Machine-learning estimates, not calculations

Calculations on a nearest-neighbor pair of Mg in place of one Zr atom and La on the Hf site in Hf0.5Zr0.5O2 in hafnia's polar orthorhombic form, with Hf and Zr in alternate (001) planes with estimated HSE06 yield an equilibrium binding energy at mid-gap of -0.17 eV.
Calculations on Hf replacing a Sc atom next to substitutional Ti on the Sc sublattice in bixbyite Sc2O3 with ML-predicted HSE06 yield a binding energy associated with Hf_Sc(+1) + Ti_Sc(0) → Hf_Sc–Ti_Sc(+1) of 0.09 eV.
With ML-estimated HSE06, we obtain for Ge on the Ga site next to O in place of one As atom in zinc-blende GaAs (F-43m) a binding energy with the Fermi level at the valence band's top of -0.28 eV.
With surrogate HSE06, we obtain for the Mn_C-Cl_i pair in 4H-SiC a binding energy (positive if they attract) (Mn_C(+1) + Cl_i(+1) → Mn_C–Cl_i(+2)) of 0.57 eV.
With ML-predicted HSE06, we obtain for Re in place of one Zn atom paired with Si in place of one Zn atom in zinc-blende ZnTe a binding energy (positive if they attract) (between neutral defects) of 0.36 eV.
Calculations on an interstitial Be atom next to the In-on-Si substitution in silicon with ML-estimated HSE06 yield an energy gain upon In_Si(-1) + Be_i(0) → In_Si–Be_i(-1) of 0.27 eV.
With ML-predicted HSE06, we obtain for the Re_Zr substitutional defect adjacent to Ag at a site normally held by Zr in monoclinic ZrO2 a binding energy in the neutral charge state of 6.14 eV.
With ML-HSE06, we obtain for the C_Hf-Lu_Hf pair in monoclinic HfO2 an energy gain upon C_Hf(+1) + Lu_Hf(0) → C_Hf–Lu_Hf(+1) of 1 eV.
Calculations on N on O's site next to Na on Si's site in α-quartz SiO2 with ML-predicted HSE06 yield a binding energy (positive if they attract) (N_O(0) + Na_Si(+1) → N_O–Na_Si(+1)) of 3.99 eV.
With ML-HSE06, we obtain for the V_N defect paired with a single W atom replacing Al at nearest-neighbour distance in wurtzite AlN a binding energy of the pair in charge state +4 of -1.15 eV.
Calculations on the Ta_Mo substitutional defect adjacent to the Re_Mo substitutional defect in bulk 2H-MoS2 with ML-HSE06 yield a binding energy of the 0 complex of 0.36 eV.
Calculations on P on the W sublattice and a single C interstitial on neighbouring sites in 2H-WSe2 with surrogate HSE06 yield a binding energy, neutral complex from neutral partners of 2.13 eV.
Calculations on Te substituting for O beside substitutional Sc on the Be sublattice in wurtzite BeO with ML-estimated HSE06 yield a binding energy (positive if they attract) (Sc_Be(+1) + Te_O(+3) → Sc_Be–Te_O(+4)) of -0.48 eV.
Calculations on Zr at a site normally held by La and substitutional Sn on the La site side by side in hexagonal La2O3 (P-3m1) with ML-predicted HSE06 yield a charge-conserving binding energy for Sn_La(-1) + Zr_La(+1) → Sn_La–Zr_La(0) of 0.35 eV.
With surrogate HSE06, we obtain for a complex of substitutional sulfur on the nitrogen sublattice and tantalum at a gallium site in wurtzite GaN (P63mc) a binding energy (attraction positive) for S_N(+1) + Ta_Ga(+1) → S_N–Ta_Ga(+2) of -0.5 eV.
With ML-predicted HSE06, we obtain for a single N atom replacing O adjacent to Ta at a site normally held by Al in rhombohedral LaAlO3 a binding energy of the 0 complex of 0.55 eV.